{"formula": "Y3Ge5 on 3C-SiC(110)", "xc": "ML-r²SCAN", "interface energy [J m-2]": 1.86}
{"formula": "VNi2 on c-BN(110)", "xc": "ML-r²SCAN", "interface energy [J m-2]": 3.73}
{"formula": "YSn3/InGaP2(001) contact", "xc": "ML-r²SCAN", "interface energy [J m-2]": -0.10}
{"formula": "Ti2In5/GaN(000-1) contact", "xc": "ML-r²SCAN", "interface energy [J m-2]": 0.72}
{"formula": "MgAg/CdTe(001) contact", "xc": "ML-r²SCAN", "interface energy [J m-2]": 0.07}
{"formula": "RuSb/ZnS(001) contact", "xc": "ML-r²SCAN", "interface energy [J m-2]": 1.04}
{"formula": "YCu5 on AlN(0001)", "xc": "ML-r²SCAN", "interface energy [J m-2]": 1.47}
{"formula": "YIr2/AlP(001) contact", "xc": "ML-r²SCAN", "interface energy [J m-2]": 0.55}
{"formula": "CrSi on diamond(001)", "xc": "ML-r²SCAN", "interface energy [J m-2]": 4.12}
{"formula": "Ti5Sn3/AlP(001) contact", "xc": "ML-r²SCAN", "interface energy [J m-2]": 0.23}
{"formula": "VRh on diamond(111)", "xc": "ML-r²SCAN", "interface energy [J m-2]": 3.11}
{"formula": "Fe2B/GaN(0001) contact", "xc": "ML-r²SCAN", "interface energy [J m-2]": 3.15}
{"formula": "HfN/Si(111) contact, with Ge segregation", "xc": "ML-r²SCAN", "interface energy [J m-2]": 1.20}
{"formula": "Ir2Si/GaAs(110) contact", "xc": "ML-r²SCAN", "interface energy [J m-2]": 0.95}
{"formula": "TaPt3/Ga2AsP(001) contact", "xc": "ML-r²SCAN", "interface energy [J m-2]": 1.00}
{"formula": "CrB on diamond(111)", "xc": "ML-r²SCAN", "interface energy [J m-2]": 4.25}